compound; space group; theory; result
Al8HfSi2; Pnma; ML-r²SCAN; resistivity times mean free path 15.5 ×10⁻¹⁶ Ω m²
C15H16I2N2Be; P-1; ML-r2SCAN+SOC; conduction spin splitting 0.0 meV
CrMn; Pm-3m; ML-r²SCAN; magnetisation 0.336 T
Al6Au18CrCu4; P4/mmm; ML-r²SCAN; elastic constant (C44) 48.2 GPa